Output of a DFT surrogate for real and hypothetical materials (not calculations)

ML-r2SCAN predicts that LaP3O9 (lanthanum metaphosphate) [C2221, orthorhombic] has an optical dielectric constant of 2.62.
ML-r²SCAN and HSE06 predicts that ZnTa2O6 (zinc tantalate) [P-1, triclinic] has an optical dielectric constant of 4.18.
ML-r²SCAN and r²SCAN+rVV10 predicts that RbErTe2 [R-3m, rhombohedral] has an optical dielectric constant of 5.81.
ML-HSE06 gives orthorhombic perovskite LaTmO3 an optical dielectric constant of 4.03.
ML-HSE06 gives BaSrFeO3F [Fddd, orthorhombic] an optical dielectric constant of 3.80.
ML-HSE06 predicts that Tl2SeO3 (thallium selenite) [C2/m, monoclinic] has an optical dielectric constant of 4.39.
ML-r²SCAN and r²SCAN+rVV10 predicts that Ba4Si2O5Se3 [P1] has an optical dielectric constant of 3.95.
ML-HSE06 gives RbCl (rubidium chloride) [Fm-3m, cubic] an optical dielectric constant of 2.24.
ML-r2SCAN gives Ho2Ga4O9 [P-3c1] an optical dielectric constant of 4.11.
ML-HSE06, on the structure from r²SCAN+U gives Cu4WO5 [C2/m, monoclinic] an ε∞ (HSE06) of 5.83.
ML-r2SCAN gives Ge5As4P25 [P-1] an electronic part of the relative permittivity at the r²SCAN level of 10.3.
ML-PBEsol+U gives NaCo2SiRuS2O14 [P21/c, monoclinic] an optical dielectric constant of 5.08.